Estimates, from a fitted model

For each compound: ML-estimated elastic modulus [GPa]; ML-estimated Debye temperature [kelvin]
RuSi2 = 274 600
Al2Hf3S2Ge3 = 181 357
neodymium hafnium zirconium oxide Nd2HfZrO7 = 224 473
TcO1.99Te0.01 = 244 579
Ta-V-Co compound Ta0.04V0.96Co = 197 413
Yb2SiB2S8 = 76 308
AgC2N = 25.1 189
Al2La2O7Sr [I4/mmm, tetragonal] = 241 556